Surrogate-model predictions

| crystal | symmetry | case | functional | remark | result |
|---|---|---|---|---|---|
| wurtzite AlN | P63mc | Zn on Al's site next to Zn on Al's site | ML-hybrid DFT (HSE06) | - | binding energy (positive if they attract) (Fermi level at the conduction band's bottom) -0.6 eV |
| m-hafnium dioxide | - | Co_i-Li_Hf associate | surrogate hybrid DFT (HSE06) | - | binding energy (positive if they attract) (Fermi level at the host's own trapped hole's level) 0.8 eV |
| magnesia (MgO) | - | v_Mg-F_O associate | ML-predicted hybrid DFT (HSE06) | - | binding energy (positive if they attract) (F_O(+1) + v_Mg(-1) → F_O–v_Mg(0)) 1.02 eV |
| gallium(III) arsenide (GaAs) | - | Fe_Ga-As_Ga associate | surrogate hybrid DFT (HSE06) | - | binding energy (positive if they attract) (As_Ga(+1) + Fe_Ga(0) → As_Ga–Fe_Ga(+1)) 0.58 eV |
| ordered Hf0.5Zr0.5O2 | Pc | v_Hf-Be_Zr associate, ordered alloy phase | estimated hybrid DFT (HSE06) | - | binding energy (positive if they attract) (Be_Zr(-1) + v_Hf(0) → Be_Zr–v_Hf(-1)) 1.39 eV |
| α-Al2O3 | R-3c | Zn on Al's site next to interstitial Li | estimated hybrid DFT (HSE06) | - | binding energy (positive if they attract) (Fermi level at mid-gap) 0.72 eV |
| fluorite calcium difluoride | - | H_i-C_F associate | estimated hybrid DFT (HSE06) | - | binding energy (positive if they attract) (C_F(-1) + H_i(+1) → C_F–H_i(0)) 3.42 eV |
| Cu2O | Pn-3m | P on Cu's site next to Sr on Cu's site | ML-predicted hybrid DFT (HSE06) | - | binding energy (positive if they attract) (between neutral defects) 0.63 eV |
| zinc(II) oxide (ZnO) | - | Zn_i-Mn_i associate | ML-estimated hybrid DFT (HSE06) | shallow levels aren't counted | transition level above valence band (+4/+3) 0.83 eV |
| 4H-carborundum | - | Cl_i-O_C associate | estimated hybrid DFT (HSE06) | - | binding energy (positive if they attract) (O_C(0) + Cl_i(-1) → O_C–Cl_i(-1)) 1.92 eV |
| cubic diamond (carbon) | - | v_C-Ge_C associate | estimated hybrid DFT (HSE06) | shallow levels aren't counted | transition level above valence band (-1/-2) 3.04 eV |
| beta-gallia | - | F_O-Cu_Ga associate | ML-predicted hybrid DFT (HSE06) | - | binding energy (positive if they attract) (Cu_Ga(0) + F_O(+1) → Cu_Ga–F_O(+1)) 0.51 eV |